Machine-learning estimates:

Ca3Ir2O9 (calcium iridium oxide) (R-3c) was studied in ML-r2SCAN0 (remark: without LO-TO splitting), where its highest Γ-point phonon frequency equals 812 cm^-1. Hf5CuAs3 (hafnium copper arsenide) (P6_3/mcm) was studied in ML-r2SCAN (remark: without LO-TO splitting), where its highest Γ-point phonon frequency equals 250 cm^-1. Within ML-r2SCAN, Ag2SrF8 (P21/c) (remark: without LO-TO splitting) is found to have a highest Γ-point phonon frequency of 611 cm^-1. SrAg2V4O12 (strontium silver vanadium oxide) (P4/nbm) was studied in ML-r2SCAN (remark: without LO-TO splitting), where its highest Γ-point phonon frequency equals 956 cm^-1. Within ML-r2SCAN+U+rVV10, K6CaMnCl10 (potassium calcium manganese chloride) (Cmmm) (remark: without LO-TO splitting) is found to have a highest Γ-point phonon frequency of 253 cm^-1. KIn2Si3RhSe5O4 (P-1) was studied in ML-r2SCAN (remark: without LO-TO splitting), where its highest Γ-point phonon frequency equals 1147 cm^-1. Ca2RhAl (R3m) was studied in ML-r2SCAN (remark: without LO-TO splitting), where its highest Γ-point phonon frequency equals 332 cm^-1. Within ML-r2SCAN+U, Ba6Mn6SiO18 (I4/mmm) (remark: without LO-TO splitting) is found to have a highest Γ-point phonon frequency of 794 cm^-1. Within ML-r2SCAN, the Li-Nb-Bi compound Li3NbBi2 (Cc) (remark: without LO-TO splitting) is found to have a highest Γ-point phonon frequency of 397 cm^-1. CoMoSeO6 (P2_12_12) was studied in ML-r2SCAN+rVV10 (remark: without LO-TO splitting), where its highest Γ-point phonon frequency equals 975 cm^-1. Ga2InSb3 (gallium indium antimonide) (I-4m2) was studied in ML-r2SCAN+rVV10 (remark: without LO-TO splitting), where its highest Γ-point phonon frequency equals 222 cm^-1. CsPaWO6 (Imma) was studied in ML-r2SCAN (remark: without LO-TO splitting), where its highest Γ-point phonon frequency equals 917 cm^-1. Within ML-r2SCAN+U, TaNbInGaO8 (C2) (remark: without LO-TO splitting) is found to have a highest Γ-point phonon frequency of 842 cm^-1. Within ML-r2SCAN+rVV10, Cd2In2GaAgTe7 (P-1) (remark: without LO-TO splitting) is found to have a highest Γ-point phonon frequency of 203 cm^-1. Within ML-r2SCAN, Ni2ZrO4 (nickel zirconium oxide) (P4_122) (remark: without LO-TO splitting) is found to have a highest Γ-point phonon frequency of 683 cm^-1. Ca2TiTeO6 (P2_1/c) was studied in ML-r2SCAN+U (remark: without LO-TO splitting), where its highest Γ-point phonon frequency equals 735 cm^-1. Within ML-r2SCAN, Li3AsO4 (Pmn2_1) (remark: without LO-TO splitting) is found to have a highest Γ-point phonon frequency of 827 cm^-1. TiSeSb (P4/nmm) was studied in ML-r2SCAN (remark: without LO-TO splitting), where its highest Γ-point phonon frequency equals 265 cm^-1. Cs2SiF6 (Fm-3m) was studied in ML-r2SCAN (remark: without LO-TO splitting), where its highest Γ-point phonon frequency equals 723 cm^-1. Sr3LaIrO6 (strontium lanthanum iridium oxide) (R-3c) was studied in ML-r2SCAN (remark: without LO-TO splitting), where its highest Γ-point phonon frequency equals 568 cm^-1. Within ML-r2SCAN, Zr4N5 (zirconium nitride) (I4/m) (remark: without LO-TO splitting) is found to have a highest Γ-point phonon frequency of 649 cm^-1. LaIn4Si (lanthanum indium silicide) (P4_1) was studied in ML-r2SCAN (remark: without LO-TO splitting), where its highest Γ-point phonon frequency equals 276 cm^-1. Na5Sc2Ti2Os2O15 (Amm2) was studied in ML-r2SCAN (remark: without LO-TO splitting), where its highest Γ-point phonon frequency equals 834 cm^-1. Within ML-r2SCAN+U+rVV10, VCl3 (vanadium chloride) (P-1) (remark: without LO-TO splitting) is found to have a highest Γ-point phonon frequency of 372 cm^-1. CsSm(CO3)2 (C2/c) was studied in ML-r2SCAN (remark: without LO-TO splitting), where its highest Γ-point phonon frequency equals 1552 cm^-1. C16H12N2O5Pb (C2/c) was studied in ML-r2SCAN (remark: without LO-TO splitting), where its highest Γ-point phonon frequency equals 3365 cm^-1. the Ir-Au-Zn compound IrAu5Zn6 (P4_1) was studied in ML-r2SCAN (remark: without LO-TO splitting), where its highest Γ-point phonon frequency equals 206 cm^-1. Within ML-r2SCAN+rVV10, K2CdBr4 (potassium cadmium bromide) (Pbam) (remark: without LO-TO splitting) is found to have a highest Γ-point phonon frequency of 178 cm^-1. Na6B7SbAs2O20 (Cmc2_1) was studied in ML-r2SCANh (remark: without LO-TO splitting), where its highest Γ-point phonon frequency equals 1516 cm^-1. SrGa2Sb2 (strontium gallium antimonide) (I4/mmm) was studied in ML-r2SCAN (remark: without LO-TO splitting), where its highest Γ-point phonon frequency equals 196 cm^-1. RbMnBr3 (P4/nmm) was studied in ML-r2SCAN+U+rVV10 (remark: without LO-TO splitting), where its highest Γ-point phonon frequency equals 219 cm^-1. Within ML-r2SCAN, MgHgS2 (I-42d) (remark: without LO-TO splitting) is found to have a highest Γ-point phonon frequency of 347 cm^-1.